These calculated values have been blurred a little, so none is exact.

Approximate r2SCAN with HSE06 band edges predicts the electron injection barrier for Na on AlGaSb2(001) (remark: this method failed a lab check: a barrier's change between two contacts on one III–V crystal; this method failed a lab check: a barrier's change between two nitrides or other such compounds on Si or Ge) to be about 0.59 eV.
Approximate r2SCAN+rVV10 puts the unrelaxed separation energy per unit area for the monolayer MoSe2/Bi(01-12) interface at 0.15 J/m^2.
Here the valence band lineup (WTeSe measured from BN) for BN on WTeSe (remark: this method failed a lab check: barrier for holes) is given by approximate r2SCAN+rVV10 with HSE06 band edges as about 1.20 eV.
Turning to tantalum at the hafnium position adjacent to lanthanum at the hafnium position in monoclinic HfO2, the approximate DFT-r2SCAN (+1/0) CTL above the VBM amounts to -0.16 eV.
With exchange and correlation described by approximate DFT-HSE06, the interface segregation energy E_seg with respect to bulk Si for Be in place of Ge or Si at the interface of Si on Si0.75Ge0.25(001) (1.66×10¹⁴ per cm²) (remark: the alloy is an ordered stand-in) is about -0.27 eV.
Going by approximate r2SCAN+rVV10 with HSE06 band edges, the conduction band lineup (HfSSe measured from MoS2) for HfSSe on MoS2 should be -0.85 eV.
As for YPt2 on AlGaSb2(110) (remark: this method failed its lab check), the electron injection barrier with approximate r2SCAN with HSE06 band edges comes out at about 0.0 eV.
Density functional theory with approximate DFT-r2SCAN puts the (+6/+5) CTL above the VBM for N on O's site next to interstitial H in hexagonal La2O3 (P-3m1) (remark: the host may rearrange around N_O–H_i(+6); N_O–H_i(+6) may not be converged; N_O–H_i(+5) may not be converged) at about 0.45 eV.
We report the approximate DFT-r2SCAN metastable (−1/−2) CTL above the VBM for an interstitial hydrogen atom adjacent to an interstitial hydrogen atom in periclase (MgO) as 4.47 eV.
Density functional theory with approximate DFT-HSE06 puts the metastable (+6/+5) CTL below the CBM for an interstitial hydrogen atom adjacent to carbon at the oxygen position in cubic In2O3 (remark: the host may rearrange around C_O–H_i(+5); C_O–H_i(+5) may not be converged) at 1.63 eV.
For B for Si in plane 2 (site 5, with 4 Si as neighbours) at a contact of amorphous Ti0.50Si0.50 on Si, wide sample 6, the approximate HSE06 (Ansatz, unrelaxed) segregation energy E_seg from the bulk is -1.0 eV.
The approximate DFT-r2SCAN functional places the unrelaxed interfacial separation energy per unit area for largely disordered MoTl deposited on a-HfO2, interfacial oxygen 4.5 nm⁻² (remark: a learned potential made the glass) at 2.24 J/m^2.
For La on Zr's site next to P on Si's site in ZrSiO4 (I41/amd), the association energy for neutral pair from neutral constituents (positive = bound) expected from approximate DFT-HSE06 is 5.88 eV.
The value we adopt for the approximate DFT-r2SCAN conduction band lineup (AlN measured from GaN) of the interface of AlN on GaN(0001) is 1.56 eV.
